{"formula": "monoclinic Cu₂Ga₂MgS₅", "sg": "Cm, No. 8", "case": "300 K", "xc": "ML-DFT (r2SCAN)", "cutoff frequency for 50% of the phonon heat transport [cm⁻¹]": 38.9}
{"formula": "monoclinic As₁₆Cu₇Ge₈Na₃₂Pt", "sg": "C2/m, No. 12", "case": "300 K", "xc": "ML-DFT (r2SCAN)", "cutoff frequency for 50% of the phonon heat transport [cm⁻¹]": 32.1}
{"formula": "rhombohedral Fe₄O₃S₃", "sg": "R32, No. 155", "case": "300 K", "xc": "ML-DFT (r2SCAN)", "cutoff frequency for 50% of the phonon heat transport [cm⁻¹]": 43.5}
{"formula": "Cd2NiO4", "sg": "Imma", "case": "at 300 K", "xc": "ML-r2SCAN+U", "cutoff frequency for 50% of the phonon heat transport [cm⁻¹]": 51.8}
{"formula": "Rb2VF4", "sg": "I4/mmm", "case": "at 300 K", "xc": "ML-r2SCAN+U", "cutoff frequency for 50% of the phonon heat transport [cm⁻¹]": 49.4}
{"formula": "triclinic InO₆Sc₃", "sg": "P-1, No. 2", "case": "300 K", "xc": "ML-DFT (r2SCAN)", "cutoff frequency for 50% of the phonon heat transport [cm⁻¹]": 69.7}
{"formula": "BaCu2(PO4)2", "sg": "I41/acd", "case": "at 300 K", "xc": "ML-DFT (r2SCAN)", "cutoff frequency for 50% of the phonon heat transport [cm⁻¹]": 45.6}
{"formula": "triclinic S₁₀Sn₃TeZr", "sg": "P1, No. 1", "case": "300 K", "xc": "ML-r2SCAN+rVV10", "cutoff frequency for 50% of the phonon heat transport [cm⁻¹]": 30.3}